Ca3Zn4In7Sn4 (I-4m2) by ML-r2SCAN -> plasma energy in r2SCAN 3.7 eV